La8Au2Zn [C2/m], (100) surface | ML-optB86b-vdW | surface energy γ 0.89 J m-2
P6₃/mmc Ti (0001) on an Ama2 Sr₂SnS₄ (100) substrate | ML-r2SCAN+rVV10 (remark: this method failed a lab check) | W_sep 2.93 J m-2
KCu₂NbSe₄ [#40], substitutional W impurity at the Nb site (W_Nb) | ML-hybrid DFT (HSE06) (remark: further charges may be stable) | (0/-1) acceptor level above the valence band 2.08 eV
BaAl₂(P₂O₇)₂ [#2], substitutional F impurity at the O site (F_O), in the growth limit that most favours this defect | ML-r2SCAN with HSE06 band edges (remark: further charges may be stable) | formation energy with the Fermi level at midgap 1.33 eV
Ca₅(PO₄)₃Br [#194] | ML-DFT (r2SCAN) | estimated band gap 5.55 eV
interface of InP₀.₂₅As₀.₇₅ with AlSb (substrate: InP(001)) | ML-HSE06 with spin–orbit coupling (remark: this method failed a lab check) | conduction band offset of AlSb with respect to InAs₀.₇₅P₀.₂₅ 0.93 eV
MgNi₃O₄ [#8] | ML-DFT (r2SCAN) (remark: without LO-TO splitting) | highest phonon wavenumber at q = 0 (without LO–TO splitting) 594 1/cm
NiGa on InGaP2(110) | ML-DFT (r2SCAN) | interfacial energy 0.84 J m-2
CaMgSc₃Sb₄F₂₅ [#129] | ML-DFT (r2SCAN) | E_form -3.34 eV per atom
ScAl2B6 [Pbam], (211) surface | ML-DFT (r2SCAN) | vacuum work function 4.24 eV
La₂Y₂Ge₂Pd [#123] | ML-DFT (r2SCAN) | estimated band gap 0.00 eV
Mg4Ta2O9 [P-3c1] | ML-DFT (r2SCAN) | ε_elec from r2SCAN 3.63
Ca (111)/monoclinic tungsten trioxide-structured WO₃ (001) | ML-r2SCAN+rVV10 (remark: this method failed a lab check) | W_sep 3.46 J m-2
Na₂AlGeC₄ [#129] | ML-DFT (r2SCAN) | ρ(300 K) 12.4 μΩ-cm
Ra₂ThO₄ [#55] | ML-DFT (r2SCAN) | ε(0) 20.3
a-Ge₃₃P₁₆Te₃₃Se₁₈ (at.%) | ML-r2SCAN+rVV10 (remark: a learned potential made the glass) | gravimetric density 4.81 g cm⁻³
CdZn₂SiAsPSe₂ [#25] | ML-DFT (r2SCAN) | compression modulus 68 GPa
TaRh₆B₃ [#8], (010) face | ML-DFT (r2SCAN) | surface energy γ 2.37 J m-2
a-Ta₂O₅–ZrO₂–TiO₂ (48.1 mol% Ta₂O₅, 29.6 mol% ZrO₂, 22.2 mol% TiO₂) | ML-r2SCAN+rVV10 (remark: a learned potential made the glass) | modulus of elasticity in tension 102 GPa
AgCu₂TaSe₄ [#111] | ML-r2SCAN+rVV10 (remark: without LO-TO splitting) | highest phonon wavenumber at q = 0 (without LO–TO splitting) 277 1/cm
bilayer NbSe2Te2 | ML-r2SCAN+rVV10 (remark: this method failed a lab check) | work of separation W_sep 0.306 J m-2
RuLu–amorphous ZrO₂ interface | ML-DFT (r2SCAN) (remark: a learned potential made the glass) | ideal work of separation with unrelaxed surfaces 3.96 J m-2
a-Si₄₅As₂₈Se₂₇ (at.%) | ML-DFT (r2SCAN) (remark: a learned potential made the glass) | static dielectric constant 10.3
Ti₉Co₂Mo₃Pd₄ [#74] | ML-DFT (r2SCAN) | estimated band gap 0.00 eV